ML estimates for materials that may not exist

ML-r²SCAN+rVV10 gives trigonal La2O2S(01-11) on a monoclinic AlGa3N4(010) [wurtzite (11-20)] substrate (remark: this method failed a lab check) a work of separation per unit area of 1.3 J/m². ML-r²SCAN+rVV10 predicts that zinc-blende AlSb(110) on a perovskite NdScO3(100) substrate (remark: this method failed a lab check) has a work of separation per unit area of 1.2 J/m². ML-r²SCAN+rVV10 predicts that orthorhombic GeSe(001) on a sulvanite-type Cu3VSe4(110) substrate (remark: this method failed a lab check) has a work of separation per unit area of 0.6 J/m². ML-r²SCAN+rVV10 gives fcc Pd(111) on a cubic NiAl(110) substrate (remark: this method failed a lab check) a work of separation per unit area of 4.1 J/m². ML-r²SCAN+rVV10 predicts that I4/mmm WSi2(101) on I-42d SiO2(101) (remark: this method failed a lab check) has a work of separation per unit area of 2.1 J/m². ML-r²SCAN+rVV10 gives hexagonal Co(0001) on a β-Ag2MoO4(110) substrate (remark: this method failed a lab check) a work of separation per unit area of 1.8 J/m². ML-r²SCAN+rVV10 predicts that cubic ZnFe2O4(100) on a tetragonal Sr2ZnN2(001) substrate (remark: this method failed a lab check) has a work of separation per unit area of 1.9 J/m². ML-r²SCAN+rVV10 gives P4/nmm BaHCl(001) on Fm-3m LiBr(100) (remark: this method failed a lab check) a work of separation per unit area of 0.3 J/m². ML-r²SCAN+rVV10 predicts that rhombohedral Ge4As2Te7(0001) on a tetragonal HfO2(001) substrate, coincidence cell 3 (remark: this method failed a lab check) has a work of separation per unit area of 0.3 J/m². ML-r²SCAN+rVV10 predicts that orthorhombic Sr2Nb2O7(010) on a tetragonal Hf2Si(001) substrate, coincidence cell 2 (remark: this method failed a lab check) has a work of separation per unit area of 2.4 J/m². ML-r²SCAN+rVV10 predicts that hexagonal SrPd5(0001) on a hexagonal Cd(10-10) substrate (remark: this method failed a lab check) has a work of separation per unit area of 3.0 J/m². ML-r²SCAN+rVV10 predicts that cubic CoSi2(111) on a hexagonal SrIn2P2(0001) substrate (remark: this method failed a lab check) has a work of separation per unit area of 2.0 J/m². ML-r²SCAN+rVV10 gives rhombohedral PdCoO2(0001) on a cubic BaO(100) substrate (remark: this method failed a lab check) a work of separation per unit area of 1.8 J/m². ML-r²SCAN+rVV10 predicts that I4/m Ti5Se4(100) on P31c Si3N4(10-10) (remark: this method failed a lab check) has a work of separation per unit area of 1.4 J/m². ML-r²SCAN+rVV10 gives hexagonal PtSb(10-10) on a tetragonal ZnSnP2(100) substrate (remark: this method failed a lab check) a work of separation per unit area of 1.1 J/m². ML-r²SCAN+rVV10 gives fcc Ni(100) on a hexagonal BeO(11-20) substrate (remark: this method failed a lab check) a work of separation per unit area of 1.2 J/m². ML-r²SCAN+rVV10 predicts that cubic La2O3(110) on a hexagonal CdS(11-20) substrate (remark: this method failed a lab check) has a work of separation per unit area of 0.8 J/m². ML-r²SCAN+rVV10 predicts that cubic FeCo(110) on a cubic Si(100) substrate (remark: this method failed a lab check) has a work of separation per unit area of 3.3 J/m². ML-r²SCAN+rVV10 predicts that P4/mmm TaRu(101) on Pnma SrIn2O4(100) (remark: this method failed a lab check) has a work of separation per unit area of 3.1 J/m². ML-r²SCAN+rVV10 gives orthorhombic RuSb2(010) on a CsCl-type NdCd(100) substrate (remark: this method failed a lab check) a work of separation per unit area of 2.5 J/m². ML-r²SCAN+rVV10 predicts that rhombohedral KPrO2(0001) on a rhombohedral Ba2NF(01-12) substrate, coincidence cell 2 (remark: this method failed a lab check) has a work of separation per unit area of 0.5 J/m². ML-r²SCAN+rVV10 gives cubic AgBr(100) on a tetragonal AgAuF4(100) substrate (remark: this method failed a lab check) a work of separation per unit area of 0.5 J/m². ML-r²SCAN+rVV10 gives cubic GaN(110) on a trigonal La2O2S(0001) substrate (remark: this method failed a lab check) a work of separation per unit area of 1.5 J/m². ML-r²SCAN+rVV10 predicts that cubic RbCaF3(100) on a tetragonal CuInSe2(101) substrate (remark: this method failed a lab check) has a work of separation per unit area of 0.4 J/m².